Machine-learning estimates, not calculations

| Crystal | Functional | Remark | Work of separation (WoS) [J/m²] |
|---|---|---|---|
| P2/c ScTaO4(010) on P-3m1 Rb2PtC2(11-20) | estimated r2SCAN+rVV10 | - | 0.85 |
| Fm-3m PtIn2(111) on I4122 CdAs2(100) | estimated r2SCAN+rVV10 | this method failed a lab check: work of separation | 1.26 |
| P6/mmm TaB2(0001)/Im-3m K(100) interface | estimated r2SCAN+rVV10 | - | 1.46 |
| Fd-3m YPt2(100)/I4/mcm Ba3TiS5(001) interface | estimated r2SCAN+rVV10 | this method failed a lab check: work of separation | 1.21 |
| Im-3m W(111)/R-3m Ba2PCl(0001) interface | estimated r2SCAN+rVV10 | this method failed a lab check: work of separation | 0.83 |
| Pm-3m VRh3(110)/Fm-3m ThO2(110) interface | estimated r2SCAN+rVV10 | this method failed a lab check: work of separation | 2.42 |
| Fm-3m Ni(110) on R-3 Mo3Te4(10-11) | estimated r2SCAN+rVV10 | - | 1.9 |
| Pm-3m NdCd(110)/I-42d ZnSnP2(110) interface | estimated r2SCAN+rVV10 | this method failed a lab check: work of separation | 2.11 |